Compound; Space group; Theory; Result
Li₄OBr₂; I4/mmm; ML-r2SCAN shifted to the HSE06 gap; Abbe value 40.2
Au₃Nb₅As₆ (gold niobium arsenide); I4̄; ML-r²SCAN; ρ_calc 9.4 g cm⁻³
AsAl₂S₄; Im3̄; ML-HSE06+D3; volume per atom 20.1 Å³/atom
intermetallic CaAg₄Zn₂; Cmmm; ML-r²SCAN; Poisson ratio 0.372